ML-r²SCAN gives YZnMg in P63/mmc a lowest principal unscreened plasma frequency of 4.2 eV.
ML-r²SCAN gives SrZnSb3 in I4mm a stiffness matrix element C13 of 28 GPa.
ML-r²SCAN gives SrPtAu₃ in Cmcm a localized surface plasmon resonance quality factor −ε1/ε2 at 633 nm of 0.1.
ML-r2SCAN+rVV10 with HSE06 band edges gives yttrium substituting for barium in Ba₃P₂Se₈ in P2₁/c (growth conditions most conducive to defect formation) (remark: further charges may be stable) a ΔEf(q = +1) with the Fermi energy at the VBM of 0.4 eV.
ML-r²SCAN gives Zn₂MoO₃(SeO₃) in P2₁3 a zero-point vibrational energy (ZPVE) of 64 meV atom⁻¹.
ML-r²SCAN gives Ca₂SbC in P4/nmm a net magnetic moment μ of 0.00 μB per atom.
ML-r²SCAN predicts that SrRuNiP₂ in I-4m2 has an ε2 at 5 eV excluding the intraband (Drude) term of 6.8.
ML-r2SCAN+rVV10 shifted to the HSE06 gap gives AuScTe₂ in P2₁/c an estimated excess of the optical onset over the energy gap of 0.15 eV.